Estimates, from a fitted model

# ML-estimated volume per atom [Å³]; ML-estimated Debye θ [K]; ML-estimated ΔH_f [eV/atom]
Cs3Zr2P4.9As0.1S18 is 27.3, 200, -0.94
K2PdC4S4N1.2O2.8 is 20.7, 200, -0.67
Dy2O7Te2 is 14.78, 310, -2.46
LaInZn2 (Fm-3m) is 22.7, 240, -0.45
S6Sb2Ta3 is 20.8, 250, -0.94
Ho3AlC0.97N0.03 is 22.2, 340, -0.57
Rb2Cd3(SeO3)4 is 16.76, 250, -1.32
HoH2BrO2 is 12.79, 310, -2.22
Ti2Ir5SiC2 is 12.71, 320, -0.55
TlHgAgS2 is 23.7, 130, -0.25
Ho2CuW2S2O14 is 12.79, 340, -2.30
Cd2SO4 is 14.79, 250, -1.48
BCaRh4SnY is 16.35, 330, -0.73
H7C3TeBr3O is 15.38, 170, -0.27
In7Co10 is 15.33, 300, 0.00
IrF5 is 14.12, 190, -1.49